At the ML-r2SCAN shifted to the HSE06 gap level, Na2TlGdCl6 [P21] shows a refractive index at 589 nm of 1.73. According to ML-r2SCAN shifted to the HSE06 gap, Na2Li3Bi5S10 [#2] has a refractive index at 589 nm of 3.48. At the ML-r2SCAN shifted to the HSE06 gap level, Mg2PuVO6 [#2] shows a refractive index at 589 nm of 2.44. According to ML-r2SCAN shifted to the HSE06 gap, LiHgRhI6 [#163] has a refractive index at 589 nm of 3.15.